crystal & functional & remark & result \\
\hline
rock-salt KI(110)/cubic BaSnO$_{3}$(100) heterointerface & ML-r2SCAN+rVV10 with HSE06 band edges & - & valence-band offset (KI minus BaSnO$_{3}$) 1.00 eV \\
F-43m HoNiSb(110) on P-3m1 La2O3(0001) & ML-r2SCAN+rVV10 with HSE06 band edges & 4f levels left out & valence-band offset (HoNiSb minus La$_{2}$O$_{3}$) 3.57 eV \\
cubic Ar(110)/tetragonal CuInS$_{2}$(101) heterointerface & ML-r2SCAN+rVV10 with HSE06 band edges & - & valence-band offset (Ar minus CuInS$_{2}$) -5.32 eV \\
corundum-type Mg$_{4}$Nb$_{2}$O$_{9}$(0001)/rhombohedral AlF$_{3}$(0001) heterointerface, lattice match 2 & ML-r2SCAN+rVV10 with HSE06 band edges & - & valence-band offset (Mg$_{4}$Nb$_{2}$O$_{9}$ minus AlF$_{3}$) 5.21 eV \\
R3m InGaZnO4(11-20) on P4/mmm Ca3BN3(110) & ML-r2SCAN+rVV10 with HSE06 band edges & - & valence-band offset (InGaZnO$_{4}$ minus Ca$_{3}$BN$_{3}$) -2.58 eV \\
c-BN(110)/tetragonal CuAlSe$_{2}$(101) heterointerface & ML-r2SCAN+rVV10 with HSE06 band edges & - & valence-band offset (BN minus CuAlSe$_{2}$) -2.33 eV \\
cubic CuBr(110)/rhombohedral Ba$_{3}$As$_{2}$O$_{8}$(0001) heterointerface, lattice match 2 & ML-r2SCAN+rVV10 with HSE06 band edges & - & valence-band offset (CuBr minus Ba$_{3}$As$_{2}$O$_{8}$) 0.74 eV \\
rhombohedral Ba$_{3}$As$_{2}$O$_{8}$(0001)/cubic Si(100) heterointerface & ML-r2SCAN+rVV10 with HSE06 band edges & - & valence-band offset (Ba$_{3}$As$_{2}$O$_{8}$ minus Si) -2.58 eV \\
rhombohedral Ga$_{2}$O$_{3}$(01-12)/hexagonal AlN(10-10) heterointerface & ML-r2SCAN+rVV10 with HSE06 band edges & - & valence-band offset (Ga$_{2}$O$_{3}$ minus AlN) -1.15 eV \\
P63mc PbI2(0001) on P-3m1 CaMg2Sb2(0001) & ML-r2SCAN+rVV10 with HSE06 band edges & - & valence-band offset (PbI$_{2}$ minus CaMg$_{2}$Sb$_{2}$) -2.85 eV \\
Fd-3m Si(110) on C2/c YNbO4(010) & ML-r2SCAN+rVV10 with HSE06 band edges & - & valence-band offset (Si minus YNbO$_{4}$) 4.05 eV \\
cubic LiCl(100)/monoclinic TaON(100) heterointerface, lattice match 2 & ML-r2SCAN+rVV10 with HSE06 band edges & - & valence-band offset (LiCl minus TaON) -1.01 eV \\